Estimates from a network trained on simulations for real and hypothetical materials:

[ML-r2SCAN] Ta4NiP [Pmc21]: enthalpy of formation = -0.5 eV/atom
[ML-PBEsol] Y₂HfAlPt₂ [Immm]: enthalpy of formation = -1.0 eV/atom
[ML-HSE06] Ca₃SnTe₄ [P4/mmm]: enthalpy of formation = -1.5 eV/atom
[ML-r2SCAN] LiMn2Ag3Pd6 [P63/mmc]: enthalpy of formation = -0.3 eV/atom
[ML-r2SCAN] K₂ZrF₆ [P3̄m1]: enthalpy of formation = -3.7 eV/atom
[ML-r2SCAN+rVV10] CsTlZnBr6 [P312]: enthalpy of formation = -1.0 eV/atom
[ML-r2SCAN] YBiSiO5 [Pbca]: enthalpy of formation = -2.9 eV/atom
[ML-r2SCAN] Ta₃Al₁₅ZnSi [R3̄m]: enthalpy of formation = -0.1 eV/atom
[ML-r2SCAN] BaBiO₂Br [Pnma]: enthalpy of formation = -2.1 eV/atom
[ML-r2SCAN] IrMnSn [Pnma]: enthalpy of formation = -0.3 eV/atom
[ML-r2SCAN] CaPd2Pb [Fm-3m]: enthalpy of formation = -0.6 eV/atom
[ML-r2SCAN] TaTi7Cr2Fe6 [P4/mmm]: enthalpy of formation = -0.1 eV/atom